Surrogate-model predictions for known or invented materials (not calculations).

We ran ML-r2SCAN on Bi₃Ba on top of amorphous Al₂O₃, with 7 O/nm² at the interface (remark: a learned potential made the glass; this method failed a lab check) and found that its effective metal work function is 4.53 eV. When crystalline Ta₃Pt on top of amorphous Al₂O₃ is calculated with ML-r2SCAN (remark: a learned potential made the glass; this method failed a lab check), the effective metal work function is 4.16 eV. We ran ML-r2SCAN on Zr₃Ca on top of amorphous SiO₂ (remark: a learned potential made the glass; this method failed a lab check) and found that its effective metal work function is 3.00 eV. We ran ML-r2SCAN on PtZn on top of amorphous HfO₂ (remark: a learned potential made the glass; this method failed a lab check) and found that its effective metal work function is 4.23 eV.